Predictions of a model fitted to DFT for materials that may not exist (not first-principles results).

When HfNbCr in Imma is calculated with ML-r2SCAN meta-GGA, the spin polarisation of current is 2 %.

When VCo<sub>4</sub>C<sub>3</sub> in R-3m is calculated with ML-r2SCAN meta-GGA, the spin polarisation of current is 9 %.

We ran ML-r2SCAN meta-GGA on Ba<sub>4</sub>FeRh<sub>5</sub> in P4/mmm and found that its spin polarisation of current is 13 %.

We ran ML-r2SCAN meta-GGA on FeNi<sub>3</sub>Ag<sub>2</sub>Pt<sub>2</sub> in C2/m and found that its spin polarisation of current is 64 %.